Machine-learning estimates, not calculations

With ML-estimated HSE06, we obtain for one Se atom in place of a host Si atom immediately neighbouring an extra Fe atom between lattice sites in silicon (remark: shallow levels aren't counted) a (+2/+1) level measured from the valence band maximum of 0.47 eV. Calculations on P at an O site next to interstitial H in wurtzite BeO with surrogate HSE06 (remark: shallow levels aren't counted) yield a thermodynamic +2/0 level above the valence band of 1.69 eV. With ML-predicted HSE06, we obtain for a single Zr atom replacing Hf paired with the W-on-Hf substitution at nearest-neighbour distance in o-HfO2 in Pca21 a pair binding energy at total charge 0 of 0 eV. Calculations on O occupying one N site and C at an interstitial site side by side in beta-Si3N4 in P63/m with ML-HSE06 yield an association energy for O_N(-1) + C_i(-2) → O_N–C_i(-3) of 0.59 eV.